Estimated by a model fitted to DFT

Task: estimate the estimated r2SCAN+rVV10 result for a P6/mmm CoSn(20$\bar{2}$1)/I4/mmm VNi$_{3}$(101) junction.
Answer: work of separation 3.93 J/m²

Task: estimate the estimated r2SCAN+rVV10 result for a P4/mbm Hf$_{3}$Ge$_{2}$(111)/P6$_{3}$/mmc Ti$_{2}$AlN(0001) junction.
Answer: work of separation 3.98 J/m²

Q: What does estimated r2SCAN+rVV10 give for P21/c NdPO4(010) on I4/mcm AgAuF4(110)?
A: The work of separation is 0.67 J/m².

Q: What does estimated r2SCAN+rVV10 give for a P6$_{3}$/mmc Cd(0001)/Pnma Cr$_{3}$C(010) junction?
A: The work of separation is 2.82 J/m².

Q: What does estimated r2SCAN+rVV10 give for Cmcm ZrSi(010) on P213 RhSi(110)?
A: The work of separation is 2.52 J/m².

Task: estimate the estimated r2SCAN+rVV10 result for a Fm$\bar{3}$m NiSi$_{2}$(110)/P6$_{3}$/mmc Ti$_{2}$AlC(0001) junction.
Answer: work of separation 4.34 J/m²

Q: What does estimated r2SCAN+rVV10 give for a Fm$\bar{3}$m CdF$_{2}$(110)/Fd$\bar{3}$m Si(100) junction?
A: The work of separation is 1.47 J/m².

Task: estimate the estimated r2SCAN+rVV10 result for a P4/mmm PdHg(110)/Pm$\bar{3}$m KMgH$_{3}$(110) junction (remark: this method failed a lab check: work of separation).
Answer: work of separation 1.11 J/m²

Q: What does estimated r2SCAN+rVV10 give for a R3m ZrCl$_{2}$(0001)/R$\bar{3}$c InF$_{3}$(0001) junction?
A: The work of separation is 0.34 J/m².

Q: What does estimated r2SCAN+rVV10 give for La(111)/YPO$_{4}$(100) (remark: this method failed a lab check: a work of adhesion's change between two substrates)?
A: The work of separation is 1.15 J/m².

Task: estimate the estimated r2SCAN+rVV10 result for Mg(0001)/MoSi$_{2}$(110) (remark: this method has passed no lab check, and failed one on pairs that react).
Answer: work of separation 1.96 J/m²

Q: What does estimated r2SCAN+rVV10 give for a P6$_{3}$/mmc Ru(10$\bar{1}$1)/P2$_{1}$/c MoO$_{2}$(010) junction?
A: The work of separation is 2.6 J/m².

Q: What does estimated r2SCAN+rVV10 give for a Cmce CoGe$_{2}$(110)/Pnma IrGe(001) junction?
A: The work of separation is 2.71 J/m².

Task: estimate the estimated r2SCAN+rVV10 result for a P$\bar{3}$m1 SrMg$_{2}$N$_{2}$(0001)/Pnma SnSe(100) junction.
Answer: work of separation 0.63 J/m²

Q: What does estimated r2SCAN+rVV10 give for an I4$_{1}$/amd Sn(100)/R$\bar{3}$m SrNiF$_{6}$(10$\bar{1}$0) junction (remark: this method failed a lab check: work of separation)?
A: The work of separation is 1.59 J/m².

Task: estimate the estimated r2SCAN+rVV10 result for P-6m2 TaN(10-11) on R-3 CaSnO3(10-14) (remark: this method failed a lab check: work of separation).
Answer: work of separation 3.15 J/m²

Task: estimate the estimated r2SCAN+rVV10 result for a R$\bar{3}$m Ba$_{3}$V$_{2}$O$_{8}$(01$\bar{1}$2)/F$\bar{4}$3m CuBr(110) junction.
Answer: work of separation 0.63 J/m²

Q: What does estimated r2SCAN+rVV10 give for a P$\bar{3}$m1 Sc$_{2}$C(0001)/P2/c MgWO$_{4}$(110) junction (remark: this method failed a lab check: work of separation)?
A: The work of separation is 2.75 J/m².

Task: estimate the estimated r2SCAN+rVV10 result for a Cmcm ScGe(111)/P$\bar{6}$m2 ZrTe(10$\bar{1}$0) junction.
Answer: work of separation 0.78 J/m²

Task: estimate the estimated r2SCAN+rVV10 result for P63/mmc Er(0001) on P21/m Ir4Si5(001).
Answer: work of separation 4.2 J/m²

Q: What does estimated r2SCAN+rVV10 give for a Fm$\bar{3}$m Ir(111)/F$\bar{4}$3m ZnSe(110) junction (remark: this method failed a lab check: work of separation)?
A: The work of separation is 1.63 J/m².

Q: What does estimated r2SCAN+rVV10 give for Cmcm ScSi(111) on P-3m1 TiTe2(0001)?
A: The work of separation is 0.84 J/m².

Q: What does estimated r2SCAN+rVV10 give for a C2/m TaSb$_{2}$(001)/Cmcm Hf$_{3}$AlN(001) junction?
A: The work of separation is 2.95 J/m².

Task: estimate the estimated r2SCAN+rVV10 result for a C2/c Nb$_{2}$O$_{5}$(100)/Pnma SnSe(100) junction.
Answer: work of separation 0.37 J/m²